Estimates, from a fitted model

For each compound: ML-estimated shear sound velocity [km/s]; ML-estimated mean atomic volume [Å³]; ML-estimated Young's modulus [GPa]; ML-estimated melting point [kelvin]; ML-estimated bulk modulus K [gigapascals]
Al$_{2}$(CoGe)$_{3}$, 3.3, 14.01, 194, 1344, 150
Hf$_{1.12}$Ir$_{0.931}$Pt$_{0.049}$Sb$_{0.9}$, 2.3, 20.0, 187, 2173, 180
Cs$_{2}$Co$_{3}$V$_{2}$O$_{8}$(OH)$_{2}$ [C2/m], 2.3, 14.21, 59, 1172, 47
SrMg2As2, 3.1, 25.0, 89, 1755, 49
KTl$_{2}$Br$_{3}$, 1.2, 34.7, 18.3, 663, 16
GeC1.017B0.0138Al0.0012, 5.3, 12.01, 351, 1950, 190
BaEuMgAs2, 2.4, 28.7, 72, 1614, 41
LuPt$_{0.75}$Co$_{0.25}$Sb, 2.3, 21.8, 147, 1809, 120